According to ML-hybrid DFT (HSE06), amorphous Ge16Se68Si16 (remark: a learned potential made the glass) has an estimated band gap excluding tail states of 2.5 eV.
According to ML-hybrid DFT (HSE06), amorphous Sb0.7S0.3 (remark: a learned potential made the glass) has an estimated band gap excluding tail states of 1.4 eV.
At the ML-hybrid DFT (HSE06) level, amorphous Si0.58Sr0.36Ti0.06O1.64 (remark: a learned potential made the glass) shows an estimated electronic gap counting tail states of 4.8 eV.
According to ML-hybrid DFT (HSE06), amorphous As22S71Si7 (remark: a learned potential made the glass) has an estimated band gap excluding tail states of 3.0 eV.